Machine-learning estimates (not first-principles results)

Task: estimate the ML-r2SCAN+rVV10 result for the (0001) surface of Ba2Bi2O3Se2 in P-3m1.
Answer: ionization energy 5.28 eV

Task: estimate the ML-HSE06 result for NaGa3S5 in P21/c.
Answer: predicted E<sub>g</sub> 3.66 eV

Task: estimate the ML-r2SCAN on a learned potential's paths result for Co migration by the vacancy mechanism in Co3P in Pm-3m (charge: 1, path: the easiest).
Answer: migration energy 1.26 eV

Task: estimate the ML-r2SCAN result for Fe<sub>6</sub>Co<sub>6</sub>SiSn<sub>2</sub>P<sub>3</sub> in P6/mmm.
Answer: elastic shear modulus 78 GPa